{"formula": "BiScCr2O6", "sg": "R3", "xc": "ML-r²SCAN+U, with HSE06's ε∞", "static dielectric constant": 23.1}
{"formula": "W3Sn", "sg": "Pmmn, #59", "xc": "ML-r2SCAN", "mean linear thermal expansion at 300 K [ppm/K]": 6.5}
{"formula": "Ni7AuSi8", "sg": "P-1", "case": "neutral Ni vacancy, Ni-rich", "xc": "ML-r2SCAN", "formation energy [eV]": 1.82}
{"formula": "CaAl2/SiGe(110)", "xc": "ML-r²SCAN with HSE06 band edges", "remark": "this method failed a lab check", "electron barrier [eV]": 0.65}
{"formula": "HgZnSe (Hg content 50%)–AlGaAs (Al content 43.75%) heterointerface, pseudomorphic on GaAs(110)", "xc": "ML-HSE06 + SOC", "remark": "this method failed a lab check", "electron barrier from the first layer into the second [eV]": 1.21}
{"formula": "amorphous 59.4ZnO–36.5SnO2–4.2In2O3 (mol%)", "xc": "ML-r²SCAN+rVV10", "remark": "a learned potential made the glass", "density [g/cm³]": 6.21}
{"formula": "Nd3AsSe3", "sg": "P2_13, #198", "xc": "ML-r²SCAN+rVV10", "shear modulus [GPa]": 36.6}
{"formula": "C11Sr13N3O8", "sg": "P-1, #2", "xc": "ML-r²SCAN+rVV10", "electron effective mass [m_e]": 2.9}
{"formula": "Zn/β-Ga2O3(100)", "xc": "ML-r2SCAN", "interface energy [J/m²]": 0.92}
{"formula": "Nb3Ga2/AlGaAs2(001)", "xc": "ML-r²SCAN with HSE06 band edges", "remark": "this method failed a lab check", "electron barrier [eV]": 0.87}
{"formula": "K2Bi8Se13", "sg": "C2/m", "case": "(13-2) surface", "xc": "ML-r²SCAN+D4", "ionization potential [eV]": 5.07}
{"formula": "Y3TlSe2", "sg": "C2/m", "xc": "ML-r2SCAN", "shear modulus [GPa]": 37.0}
{"formula": "TiAlFe2W2O11", "sg": "Cmmm, #65", "xc": "ML-r²SCAN+U+rVV10", "electron effective mass [m_e]": 3.1}
{"formula": "GaAs/In0.0625Ga0.9375As0.5P0.5 on GaAs(110)", "xc": "ML-HSE06 + SOC", "remark": "this method failed a lab check", "electron barrier from the first layer into the second [eV]": 0.13}
{"formula": "CaGe2/c-BN(110)", "xc": "ML-r²SCAN with HSE06 band edges", "remark": "this method failed a lab check", "electron barrier [eV]": 2.00}
{"formula": "monolayer PtTe2 on NbS2", "xc": "ML-r²SCAN+rVV10", "unrelaxed work of separation [J/m²]": 0.40}
{"formula": "La7PrIn8O24", "sg": "P-1, #2", "xc": "ML-r²SCAN, quasi-harmonic to first order", "mean linear thermal expansion at 300 K by r2SCAN [10⁻⁶/K]": 8.1}
{"formula": "Ba2C17", "sg": "R-3m", "case": "(10-11) surface", "xc": "ML-r2SCAN", "surface energy [J/m2]": 1.29}
{"formula": "ZrAl3Bi3As3Ru2O24", "sg": "P1, #1", "case": "at 300 K", "xc": "ML-r2SCAN", "isotopically pure lattice thermal conductivity [W/(m K)]": 5.4}
{"formula": "amorphous Hf78Sr13Ti9 oxide", "xc": "ML-r²SCAN+rVV10", "remark": "a learned potential made the glass", "density [g/cm³]": 8.31}
{"formula": "YRh2/ZnO(000-1)", "xc": "ML-r2SCAN", "interface energy [J/m²]": -2.63}
{"formula": "Ga2SbTe4", "sg": "P4/nnc, #126", "xc": "ML-r²SCAN+rVV10", "remark": "without LO-TO splitting", "highest zone-center phonon [cm-1]": 239}
{"formula": "LaAl9Ni6HRh6", "sg": "R32, #155", "xc": "ML-r2SCAN", "estimated band gap [eV]": 0.00}
{"formula": "Pd(111) on a brookite-type TiO2(001) substrate", "xc": "ML-r²SCAN+rVV10 with HSE06 band edges", "electron barrier [eV]": 1.07}
{"formula": "(20-1) Sr6TaV3O16 surface", "sg": "C2/m, #12", "xc": "ML-r²SCAN+U", "ionization potential [eV]": 5.66}
{"formula": "Ti2AlC/ZnO(10-10)", "xc": "ML-r2SCAN", "interface energy [J/m²]": -3.30}
{"formula": "AgMg(110) on a LiF(001) substrate", "xc": "ML-r²SCAN+rVV10 with HSE06 band edges", "electron barrier [eV]": 5.03}
{"formula": "Te2O2(SeO4)", "sg": "P2_1/c, #14", "case": "(110) surface plane", "xc": "ML-r2SCAN", "surface energy [J/m2]": 0.25}
{"formula": "CaMnO3(010) (Pnma) on top of TiC(100) (Fm-3m)", "xc": "ML-r²SCAN+rVV10", "remark": "this method failed a lab check", "work of separation [J/m²]": 3.19}
{"formula": "HfTe3(001) (P2_1/m)/GdVO4(100) (I4_1/amd) interface", "xc": "ML-r²SCAN+rVV10 with HSE06 band edges", "remark": "this method failed a lab check; 4f levels left out", "electron barrier [eV]": 1.07}
{"formula": "NaMgH3", "sg": "R-3m", "xc": "ML-r2SCAN", "electronic permittivity by r2SCAN": 3.17}
{"formula": "YB2/ZnO(10-10)", "xc": "ML-r²SCAN with HSE06 band edges", "remark": "this method failed a lab check", "electron barrier [eV]": -0.19}